Formula	Symmetry	Method	Intraband plasma frequency [eV]
tetragonal SrMnPt6	P4/mmm	ML-r²SCAN	4.4
Pd2AgZn2	P4/mbm	ML-r²SCAN	6.2
monoclinic Ca2Ir2In3	C2/m	ML-r²SCAN	3.7
tetragonal FeCo3P4Pd4	P4/nmm	ML-r²SCAN	2.8
monoclinic GeCuRh4	C2/m	ML-r²SCAN	4.2
orthorhombic La3Sc8In4	Imma	ML-r²SCAN	1.6
cubic NiPdZnSn	F-43m	ML-r²SCAN	7.3
tetragonal NiInCuGa	I-4m2	ML-r²SCAN	7.0
cubic HfIn4Zn	F-43m	ML-r²SCAN	4.9
orthorhombic Sc3GaSi2	Cmcm	ML-r²SCAN	3.1
rhombohedral Ti6AsO8F4	R-3m	ML-r²SCAN	1.1
tetragonal Ba4Mg3Ga	P4/mmm	ML-r²SCAN	3.2
monoclinic Ca2Cu9Zn8	C2/m	ML-r²SCAN	5.5
monoclinic V5S6Se2	C2/m	ML-r²SCAN	0.7
hexagonal Sc3CoIr2Sn3	P-62m	ML-r²SCAN	3.0
tetragonal Y2MnNi3Ga4	P-4m2	ML-r²SCAN	3.5